Estimated by a model fitted to DFT

When the Li_In-H_i pair in bixbyite In2O3 (Ia-3) is calculated with ML-predicted HSE06, the binding energy associated with Li_In(-2) + H_i(+1) → Li_In–H_i(-1) is 1.56 eV.
We ran ML-estimated HSE06 on the 1NN complex of Zr at a site normally held by In with substitutional Ta on the Ga site in crystalline InGaZnO4, with Ga and Zn ordered in rows and found that its binding energy for E_F pinned at mid-gap is -0.34 eV.
We ran ML-HSE06 on Sc at a site normally held by Ga with the Mo-on-Ga substitution as its nearest neighbour in zinc-blende GaP (F-43m) and found that its binding energy for E_F pinned at the conduction band's bottom is 0.13 eV.
We ran ML-predicted HSE06 on interstitial Li next to an extra, interstitial Mn atom in diamond cubic Si (Fd-3m) and found that its binding energy when E_F lies at the valence band's top is -0.45 eV.
We ran surrogate HSE06 on a Mn interstitial beside N in place of one O atom in α-Al2O3 and found that its complex binding energy for total charge +3 is 1.58 eV.
When a single Ge atom replacing Ti in the first coordination shell of the Mn_Sr substitutional defect in tetragonal SrTiO3 is calculated with estimated HSE06, the binding energy with the Fermi level at the conduction band's bottom is -0.11 eV.
When the Sr_Zr-Zr_i complex in zircon, ZrSiO4 is calculated with estimated HSE06, the binding energy for all-neutral constituents is 10.3 eV.
When Sn on Ge's site next to a vacancy of Si in zinc-blende SiGe (F-43m) (an ordered alloy) is calculated with surrogate HSE06, the defect-pair binding energy for Sn_Ge(0) + v_Si(+1) → Sn_Ge–v_Si(+1) is 0.72 eV.